Approximate values: calculated results with some random noise added.

The approximate HSE06 binding energy of the complex (Fermi level at the valence band maximum, > 0 is attractive) for a silicon-site vacancy complexed with a hydrogen interstitial in 4H-carborundum (remark: v_Si–H_i can rearrange into a lower defect; v_Si can rearrange into a lower defect) is about 2.86 eV.
The entry for fluorine replacing oxygen complexed with germanium replacing aluminum in α-aluminum(III) oxide (R$\bar{3}$c, No. 167) records the approximate r2SCAN binding energy of the complex ($\mathrm{F_{O}}^{+}$ + $\mathrm{Ge_{Al}}^{-}$ → ($\mathrm{F_{O}}$-$\mathrm{Ge_{Al}}$)$^{0}$, > 0 is attractive) as about 1.80 eV.
What does approximate HSE06 give for the binding energy of the complex ($\mathrm{Ga_{Si}}^{-}$ + $\mathrm{V_{Si}}^{+}$ → ($\mathrm{Ga_{Si}}$-$\mathrm{V_{Si}}$)$^{0}$, > 0 is attractive) of a gallium-vacancy complex in diamond cubic elemental silicon (Fd$\bar{3}$m, No. 227)? about 1.6 eV.
For As on Te's site next to As on Te's site in zinc-blende CdTe (F-43m), the binding energy of the complex (Fermi level at the conduction band minimum, > 0 is attractive) at the approximate HSE06 level of theory is -0.55 eV.
The approximate HSE06 data give the binding energy of the complex (Fermi level at the valence band maximum, > 0 is attractive) for gallium replacing aluminum complexed with oxygen replacing nitrogen in wurtzite aluminium nitride as -0.2 eV.
Here the binding energy of the complex ($\mathrm{F_{O}}^{+}$ + $\mathrm{F_{O}}^{+}$ → ($\mathrm{F_{O}}$-$\mathrm{F_{O}}$)$^{2+}$, > 0 is attractive) for F on O's site next to F on O's site in HfZrO4 (Pc, an ordered alloy) is given by approximate HSE06 as about 0.08 eV.
Modelling aluminum replacing zirconium complexed with yttrium replacing hafnium in hafnium zirconate (HfZrO$_4$) (Pc, No. 7, atomically ordered alloy) (remark: the host may rearrange around Al_Zr–Y_Hf(+1); the host may rearrange around Al_Zr(+1)) with approximate PBE0, one finds that the binding energy of the complex ($\mathrm{Al_{Zr}}^{+}$ + $\mathrm{Y_{Hf}}^{0}$ → ($\mathrm{Al_{Zr}}$-$\mathrm{Y_{Hf}}$)$^{+}$, > 0 is attractive) is 1.5 eV.
The approximate r2SCAN value of the binding energy of the complex ($\mathrm{C_{O}}^{2+}$ + $\mathrm{H_{i}}^{+}$ → ($\mathrm{C_{O}}$-$\mathrm{H_{i}}$)$^{3+}$, > 0 is attractive) for carbon replacing oxygen complexed with a hydrogen interstitial in ferroelectric orthorhombic hafnium(IV) oxide is about 0.93 eV.
Result for nitrogen replacing oxygen complexed with silicon replacing zirconium in monoclinic zirconium(IV) oxide (remark: the host may rearrange around N_O–Si_Zr(+7); N_O–Si_Zr(+7) may not be converged), approximate HSE06 level, binding energy of the complex (Fermi level at the host's own trapped hole's level, > 0 is attractive): 2.5 eV.
In this work, the binding energy of the complex (Fermi level in the middle of the gap, > 0 is attractive) for phosphorus replacing sulfur complexed with phosphorus replacing sulfur in molybdenite (moly disulfide) (P6$_3$/mmc, No. 194) (remark: P_S–P_S(-2) has its parts in two layers) at the approximate HSE06 level is about 0.10 eV.
With exchange and correlation described by approximate HSE06, the binding energy of the complex ($\mathrm{N_{P}}^{0}$ + $\mathrm{H_{i}}^{0}$ → ($\mathrm{N_{P}}$-$\mathrm{H_{i}}$)$^{0}$, > 0 is attractive) for nitrogen replacing phosphorus complexed with a hydrogen interstitial in 3C-gallium monophosphide is 1.30 eV.
If you need the binding energy of the complex ($\mathrm{Mg_{Si}}^{-}$ + $\mathrm{F_{i}}^{+}$ → ($\mathrm{Mg_{Si}}$-$\mathrm{F_{i}}$)$^{0}$, > 0 is attractive) for Mg on Si's site next to interstitial F in 4H-SiC (P63mc), approximate r2SCAN gives about 2.30 eV.
Method: approximate HSE06; property: binding energy of the complex ($\mathrm{Be_{C}}^{2-}$ + $\mathrm{V_{C}}^{0}$ → ($\mathrm{Be_{C}}$-$\mathrm{V_{C}}$)$^{2-}$, > 0 is attractive); structure: a beryllium-vacancy complex in carbon (C) (Fd$\bar{3}$m, No. 227); value: 3.8 eV.
